Surrogate-model predictions for possibly hypothetical materials:

## CsMgGe3AuSe9 (C2/m), K on Cs's site
ML-DD-RSH-CAM results
remark: further charges may be stable
transition level above valence band (0/-1): 1.87 eV

## RbNaMo2O4 (P2/m), C on O's site
ML-r²SCAN with HSE06 band edges results
remark: further charges may be stable
transition level above valence band (0/-1): 1.43 eV

## CsVTeO6 (Ima2), Mg on V's site
ML-hybrid DFT (HSE06) results
remark: further charges may be stable
transition level above valence band (0/-1): 1.52 eV

## YVO4 (P2/c), vanadium on the Y site
ML-hybrid DFT (HSE06) results
remark: further charges may be stable
transition level above valence band (0/-1): 2.71 eV